Cu3Au4Al4 (P-31m) by ML-r²SCAN -> formation energy -0.26 eV per atom
Rh on SiGe(110) by ML-r²SCAN -> interface energy -3.31 J/m²
Ca3CdPdO6 (R-3c) by ML-r²SCAN -> electron effective mass 4.2 electron masses
double-layer BaPSe3 by ML-r²SCAN+rVV10 (remark: this method failed a lab check) -> work of separation 0.252 J/m²
Ba7SrTi8O24 (I4mm), Al at the Ti position by an ML model of the study of a defect (r²SCAN, against HSE06's band edges) (remark: further charges may be stable) -> defect's formation energy in mid-gap, under the growth that favours it 0.14 eV
cubic K3AuO(110) on trigonal BaMg2P2(0001) by ML-r²SCAN+rVV10 (remark: this method failed a lab check) -> work of separation 0.84 J/m²
Li2MnInTe5 (Cmc21) by ML-r²SCAN+rVV10 -> shear modulus 8.2 GPa
Ca8As5I (C2/c) by ML-r²SCAN+rVV10 -> hole mass 0.63 m_e
KNaAl2Te4(100) surface (P4/mcc) by ML-r²SCAN -> ionization energy 5.72 eV
amorphous Si43Mg42Ti15 oxide by ML-r²SCAN (remark: a learned potential made the glass) -> formation energy -2.97 eV/atom
MoIrPt2 (Pmm2), (102) surface by ML-RPBE -> adsorption energy of O by RPBE -0.29 eV
cubic Na2O(111) contacted by orthorhombic PtSi(101) by ML-r²SCAN+rVV10 with HSE06 band edges (remark: this method failed a lab check) -> electron barrier 1.93 eV
stack with a mixed oxide of barium (75%) and uranium (25%) between amorphous SiO2 and amorphous HfO2 by ML-r²SCAN (remark: a learned potential made the glass; this method failed a lab check; the HfO2 is largely crystalline) -> threshold shift -0.906 V
ZnLu2O4 (Fd-3m) by ML-r²SCAN+U -> shear modulus 66 GPa
V5Se2S3 (P1) by ML-r²SCAN -> electronic permittivity by r2SCAN 15.5
C9H11ClFNPd (P-1) by ML-r²SCAN+rVV10 and HSE06 -> static dielectric constant 3.71
orthorhombic Ba2PdF6(100) contacted by trigonal PtTe2(0001) by ML-r²SCAN+rVV10 with HSE06 band edges (remark: this method failed a lab check) -> electron barrier 1.15 eV
CoTi/a-SiO2 by ML-r²SCAN (remark: a learned potential made the glass; this method failed a lab check) -> effective work function 3.73 eV
double-layer SrCNSCl(H2O) by ML-r²SCAN+rVV10 (remark: this method failed a lab check) -> work of separation 0.559 J/m²
BaSrY2Sc4S8 (P-6m2) by ML-r²SCAN -> shear modulus 50 GPa
Mg3SnO (Pm-3m) by ML-r²SCAN -> plasma frequency 1.86 eV
BaS2 (C2/c), As at the S position, in the growth regime where the defect forms most readily by ML-r²SCAN+rVV10 with HSE06 band edges (remark: further charges may be stable) -> formation energy with Fermi level in mid gap 2.41 eV
hexagonal CdSe(0001)A on rhombohedral CuAlO2(01-12), coincidence cell 2 by ML-r²SCAN+rVV10 (remark: this method failed a lab check) -> work of separation 0.58 J/m²
Na2GeO3 (P212121) by ML-GW (G₀W₀@r²SCAN) -> estimated band gap 6.32 eV
Co2MoAl (Fm-3m) by ML-r²SCAN -> shear modulus 103 GPa
Ti2V3B6(001) surface (Amm2) by an ML model of the study of adsorption in HSE06+D4 (starting from r²SCAN's structures) -> adsorption energy of C by HSE06+D4 -0.09 eV
cubic InSb(111)B contacted by tetragonal Pt2Si(101), coincidence cell 3 by ML-r²SCAN+rVV10 with HSE06 band edges (remark: this method failed a lab check) -> electron barrier -0.02 eV
rock salt-type LiF(001) covered by Tl(0001) by ML-r²SCAN+rVV10 with HSE06 band edges -> electron barrier 5.75 eV
Mg2In2O5(201) surface (Pbam), from the bulk band edges by ML-r²SCAN -> ionization energy 6.08 eV
BiTi/a-HfO2 by ML-r²SCAN (remark: a learned potential made the glass; this method failed a lab check) -> effective work function 3.72 eV
La3Sn3BiTe2S3 (C2/m) by ML-r²SCAN+rVV10 -> shear modulus 25.5 GPa
Sr2Mg3S5 (P3) by ML-r²SCAN and r²SCAN+rVV10 -> static dielectric constant 12.0